Estimated by a model fitted to DFT

formula, space group, case, method, remark, result
α-Al2O3, -, La_Al substitutional defect and Cr at an interstitial site on neighbouring sites, estimated HSE06, shallow levels aren't counted, +4/+3 ionization level above the VBM 0.02 eV
rutile SnO2, -, Mn on Sn's site next to Ta on Sn's site, surrogate HSE06, shallow levels aren't counted, thermodynamic charge transition level (+3/+2) from the valence band 0.04 eV
beta-Si3N4, P63/m, vacancy of Si next to interstitial K, estimated HSE06, -, "binding energy, neutral complex from neutral partners 6.87 eV"
ZrO2, -, "interstitially diffusing Ge [-2], monoclinic", ML-r2SCAN, -, diffusion barrier 1.92 eV